Surrogate-model predictions

Formula & Space group & Case & Theory & Remark & Result \\
\hline
4H-SiC & P63mc & Al on C's site next to Fe on C's site & ML-HSE & shallow levels aren't counted & transition level above valence band (0/-1) 1.87 eV \\
HfO2 & Pca21 & Fe on Hf's site next to Mg on Hf's site & ML-HSE & shallow levels aren't counted & transition level above valence band (+2/+1) 0.49 eV \\
rutile GeO$_2$ & - & tungsten hopping between interstitial positions, neutral charge state & surrogate r²SCAN & - & migration barrier 1.77 eV \\
θ-Al$_2$O$_3$ & - & phosphorus hopping between interstitial positions, 1+ charge state & surrogate HSE & - & migration barrier 0.64 eV \\
wurtzite GaN & P6$_3$mc & fluorine-lithium pair (F$_\text{N}$–Li$_\text{i}$) & ML-predicted HSE & - & binding energy (positive if they attract) (F_N(+2) + Li_i(+1) → F_N–Li_i(+3)) -1.01 eV \\
m-ZrO$_2$ & - & iron-germanium pair (FeZr–GeZr) & ML-predicted HSE & - & binding energy (positive if they attract) (Fe_Zr(0) + Ge_Zr(0) → Fe_Zr–Ge_Zr(0)) 0.23 eV \\
α-quartz SiO2 & P3221 & interstitial O next to interstitial vanadium (V, which isn't a vacancy) & ML-HSE & - & binding energy (positive if they attract) (O_i(-2) + vanadium_i(+1) → O_i–vanadium_i(-1)) 3.39 eV \\
C & Fd$\bar{3}$m & gallium-oxygen pair (GaC–OC) & surrogate HSE & - & binding energy (positive if they attract) (Fermi level at the conduction band's bottom) 2.4 eV \\
zinc telluride ZnTe & F$\bar{4}$3m & chlorine-magnesium pair (ClTe–MgZn) & ML-HSE & shallow levels aren't counted & transition level above valence band (+1/-1) 1.75 eV \\
rutile TiO$_2$ & - & sodium-scandium pair (NaTi–ScTi) & surrogate HSE & - & binding energy (positive if they attract) (Na_Ti(-1) + Sc_Ti(-1) → Na_Ti–Sc_Ti(-2)) 0.06 eV \\
rhombohedral LaAlO$_3$ & - & potassium-strontium pair (KAl–SrLa) & ML-estimated HSE & shallow levels aren't counted & transition level above valence band (+2/+1) 0.12 eV \\
diamond cubic Si & - & chromium-sodium pair (Cr$_\text{i}$–Na$_\text{i}$) & surrogate HSE & - & binding energy (positive if they attract) (Cr_i(0) + Na_i(+1) → Cr_i–Na_i(+1)) 0.3 eV \\
HfSiO4 & I41/amd & interstitial Fe next to interstitial Na & ML-HSE & - & binding energy (positive if they attract) (Fe_i(+2) + Na_i(+1) → Fe_i–Na_i(+3)) -0.6 eV \\
A-type La$_2$O$_3$ & - & gallium-nitrogen pair (Ga$_\text{La}$–N$_\text{i}$) & ML-estimated HSE & - & binding energy (positive if they attract) (Ga_La(0) + N_i(-1) → Ga_La–N_i(-1)) 0.58 eV \\
cubic InP & F$\bar{4}$3m & cadmium-sodium pair (Cd$_\text{In}$–Na$_\text{i}$) & estimated HSE & - & binding energy (positive if they attract) (Fermi level at the valence band's top) 0.43 eV \\
SnO & P4/nmm & Mo migration by the interstitial mechanism, tetragonal, charge 0 & ML-estimated r²SCAN & - & migration barrier 1.13 eV \\